{"formula": "K1 Mn1 Np1 O6", "sg": "P312, trigonal", "xc": "ML-r²SCAN", "static dielectric constant ε_0": 12}
{"formula": "B5 Ca2 Li1 O10", "sg": "P21, monoclinic", "xc": "ML-r²SCAN", "static dielectric constant ε_0": 8}
{"formula": "Ba1 O6 Pt1 Te1", "sg": "P-31c, trigonal", "xc": "ML-r²SCAN", "static dielectric constant ε_0": 10}
{"formula": "Ga11 La6 O28 Ta1", "sg": "C2, monoclinic", "xc": "ML-r2SCAN and r2SCAN+rVV10", "static dielectric constant ε_0": 18}
{"formula": "Hf3 O8 Ra2", "sg": "C2/m, monoclinic", "xc": "ML-PBE0", "static dielectric constant ε_0": 15}
{"formula": "Cl8 Mn3 Na2", "sg": "R-3m, rhombohedral", "xc": "ML-r2SCAN+U and HSE06", "static dielectric constant ε_0": 6.4}
{"formula": "Sr2SnO4", "sg": "I4/mmm", "xc": "ML-r2SCAN0", "static dielectric constant ε_0": 21}
{"formula": "Bi16 F32 O7 S1", "sg": "P1, triclinic", "xc": "ML-r2SCAN and r2SCAN+rVV10", "static dielectric constant ε_0": 27}
{"formula": "Mo2 Nd2 O11 Sr2", "sg": "Fd-3m, cubic", "xc": "ML-r²SCAN", "static dielectric constant ε_0": 24}
{"formula": "Ca1 F7 Ga1 Sr1", "sg": "Immm, orthorhombic", "xc": "ML-r²SCAN", "static dielectric constant ε_0": 9}
{"formula": "Sc3InGeSe9S", "sg": "P-1", "xc": "ML-r2SCAN and r2SCAN+rVV10", "static dielectric constant ε_0": 14}
{"formula": "F46 Ge4 Hg6 Pb3 Sr5", "sg": "I-4m2, tetragonal", "xc": "ML-r²SCAN", "static dielectric constant ε_0": 12}